Rough figures, taken from calculations and perturbed at random

{"formula": "monoclinic HfO2", "sg": "#14", "case": "S incorporated on the O sublattice neighboring W incorporated on the Hf sublattice", "xc": "approximate HSE", "remark": "a level of S_O–W_Hf may be missing", "binding energy (positive if they attract) (S_O(0) + W_Hf(-1) → S_O–W_Hf(-1)) [eV]": 0.88}
{"formula": "4H-SiC", "sg": "P63mc", "case": "Cl on C's site next to a vacancy of C", "xc": "approximate HSE", "remark": "Cl_C–v_C(-1) has rearranged away from the named sites", "binding energy (positive if they attract) (Cl_C(0) + v_C(-1) → Cl_C–v_C(-1)) [eV]": 2.62}